ordered Ba0.25Ca0.75O [Cmmm, no. 65] (evaluated at temperature T = 300 K) was studied in ML-r²SCAN, where its phonon thermal conductivity κph in grains of size 100 nm equals 2.62 W/(m·K). YKTeSe [Cmm2, no. 35] (evaluated at temperature T = 300 K) was studied in ML-r2SCAN+rVV10, where its phonon thermal conductivity κph in grains of size 100 nm equals 1.69 W/(m·K). Ca2CdSbAs [P-1, no. 2] (evaluated at temperature T = 300 K) was studied in ML-r2SCAN+rVV10, where its phonon thermal conductivity κph in grains of size 100 nm equals 0.91 W/(m·K). InAlS3 [Cmc2_1, no. 36] (evaluated at temperature T = 300 K) was studied in ML-r2SCAN+rVV10, where its phonon thermal conductivity κph in grains of size 100 nm equals 2.92 W/(m·K).